Calculated results with some random noise added

We ran approximate DFT-HSE06 on a strontium atom occupying a hafnium lattice site neighboring a titanium atom occupying a hafnium lattice site (Sr(Hf)–Ti(Hf)) in monoclinic HfO₂ in P2₁/c and found that its transition level below conduction band (-2/-3) is 1.69 eV.
When a substitutional silver atom neighboring hydrogen in an interstitial position (Ag(Si)–Hᵢ) in Si is calculated with approximate DFT-HSE06 (remark: at or just beyond a band edge in HSE06), the transition level below conduction band (+2/+1) is 1.59 eV.
We ran approximate DFT-HSE06 on Al vacancy in alpha-Al2O3 in R-3c (remark: v_Al can rearrange into a lower defect) and found that its transition level below conduction band (0/-1) is 6.28 eV.